Machine-learning estimates, not calculations

formula & space group & system & method & remark & result \\
\hline
beta-SiC & - & Ge on Si's site next to Sn on C's site & ML-HSE06 & shallow levels aren't counted & ε(+2/+1) referenced to the valence band edge 0.29 eV \\
crystalline InGaZnO4, with Ga and Zn ordered in rows & - & nearest-neighbour pair of a single Zn vacancy and a single Lu atom replacing Ga & ML-estimated HSE06 & shallow levels aren't counted & ε(+1/-2) above the valence band maximum 1.24 eV \\
zinc-blende GaSb & - & interstitial Ni beside a Mg atom occupying a Ga site & ML-predicted HSE06 & shallow levels aren't counted & 0/-1 level, VBM-referenced 0.1 eV \\
2H-MoS2 & - & Zn on Mo's site next to interstitial F & surrogate HSE06 & shallow levels aren't counted & transition level above valence band (-1/-2) 0.76 eV \\
h-BN & - & nearest-neighbour pair of C occupying one B site and substitutional Sb on the B site & ML-estimated HSE06 & shallow levels aren't counted & transition level above valence band (0/-1) 4.48 eV \\
sinoite (Si2N2O) & - & complex of Cl in place of one N atom and a Mo_Si substitution & ML-HSE06 & shallow levels aren't counted & position of the -2/-4 level above the VBM 6.51 eV \\
HfZrO4 & Pc & first-neighbour pair formed by substitutional Na on the Zr site and one Lu atom in place of a host Hf atom, an ordered alloy & estimated HSE06 & shallow levels aren't counted & transition level above valence band (0/-1) 1.01 eV \\
bulk 2H-WSe2 & - & nearest-neighbour configuration of C on the W sublattice and Zr substituting for W & ML-predicted HSE06 & shallow levels aren't counted & (-1/-2) level measured from the valence band maximum 0.65 eV \\
α-Al2O3 & R-3c & 1NN complex of a single La atom replacing Al with Nb on the Al sublattice & surrogate HSE06 & shallow levels aren't counted & +3/+2 charge-state transition energy above the VBM 0.14 eV \\
wurtzite AlN & - & As at a site normally held by N adjacent to substitutional Sr on the Al site & estimated HSE06 & shallow levels aren't counted & +4/+3 charge-state transition energy above the VBM 0.46 eV \\
C & Fd-3m & substitutional Cl on the C sublattice beside Be substituting for C & surrogate HSE06 & shallow levels aren't counted & transition level above valence band (0/-1) 3.42 eV \\
monoclinic HfO2 & - & Sr_Hf-Te_O complex & ML-HSE06 & shallow levels aren't counted & energy of the +2/0 transition above the valence band top 1.88 eV \\
wurtzite GaN & - & Mg_Ga-W_Ga complex & surrogate HSE06 & shallow levels aren't counted & +2/+1 charge-state transition energy above the VBM 1.64 eV \\
zinc-blende CdTe & F-43m & substitutional I on the Te site with As substituting for Te as its nearest neighbour & ML-predicted HSE06 & shallow levels aren't counted & position of the +2/0 level above the VBM 0 eV \\
α-quartz SiO2 & P3221 & B on Si's site next to interstitial vanadium (V, which isn't a vacancy) & surrogate HSE06 & shallow levels aren't counted & (0/1+) defect level above the top of the valence band 4.78 eV \\
monoclinic ZrO2 & - & V_O vacancy paired with a V_Zr vacancy & ML-estimated HSE06 & shallow levels aren't counted & ε(+1/0) referenced to the valence band edge 1.59 eV \\